Crystal; Functional; Remark; Estimated Tauc bandgap E_g [eV]
a-(SiO₂)₀.₇₀₈(Al₂O₃)₀.₁₂₄(MgO)₀.₁₆₉; ML-r²SCAN with HSE06's shift; "a learned potential made the glass; this method failed a lab check"; 6.46
a-Hf₂₂As₅₅Te₂₃ (at.%); ML-r²SCAN with HSE06's shift; "a learned potential made the glass; this method failed a lab check"; 1.30
amorphous N61Te32W7 oxide; ML-r²SCAN with HSE06's shift; "a learned potential made the glass; this method failed a lab check"; 3.75
amorphous Al55Si45 oxynitride with 55% N; ML-r²SCAN with HSE06's shift; "a learned potential made the glass; this method failed a lab check"; 4.82
amorphous silicon lanthanum aluminum oxynitride (La/(Si+La+Al) = 0.34, Al/(Si+La+Al) = 0.05, N/(N+O) = 0.08); ML-r²SCAN with HSE06's shift; "a learned potential made the glass; this method failed a lab check"; 5.69
amorphous Si45As10Se42Te3; ML-r²SCAN with HSE06's shift; "a learned potential made the glass; this method failed a lab check"; 1.89
a-Si₀.₆₆B₀.₁₄Mg₀.₁Al₀.₁O₀.₇₈₁N₀.₆₆₆; ML-r²SCAN with HSE06's shift; "a learned potential made the glass; this method failed a lab check"; 5.18
a-(SiO₂)₀.₆₃₉(La₂O₃)₀.₃₁₃(B₂O₃)₀.₀₄₈; ML-r²SCAN with HSE06's shift; "a learned potential made the glass; this method failed a lab check"; 6.28
a-Si₀.₇₅Zr₀.₂₅O₀.₈₉₈N₀.₇₃₅; ML-r²SCAN with HSE06's shift; "a learned potential made the glass; this method failed a lab check"; 3.80
amorphous La50Y24Hf18Co8 oxide; ML-r²SCAN with HSE06's shift; "a learned potential made the glass; this method failed a lab check"; 4.52
amorphous Si80Ca20 oxynitride with 43% N; ML-r²SCAN with HSE06's shift; "a learned potential made the glass; this method failed a lab check"; 5.25
amorphous Mo56Al25Si19 oxynitride with 29% N; ML-r²SCAN with HSE06's shift; "a learned potential made the glass; this method failed a lab check"; 3.38
a-(Al₂O₃)₀.₄₂₉(HfO₂)₀.₃₁₄(SrO)₀.₂₅₇; ML-r²SCAN with HSE06's shift; "a learned potential made the glass; this method failed a lab check"; 5.76
a-Ge₁₀Si₃₁Te₅₉ (at.%); ML-r²SCAN with HSE06's shift; "a learned potential made the glass; this method failed a lab check"; 1.04
a-Si₀.₆₇Zr₀.₃₃O₁.₈₅₄N₀.₀₉₈; ML-r²SCAN with HSE06's shift; "a learned potential made the glass; this method failed a lab check"; 5.20
a-Sb₂₄P₉Se₆₇ (at.%); ML-r²SCAN with HSE06's shift; "a learned potential made the glass; this method failed a lab check"; 1.33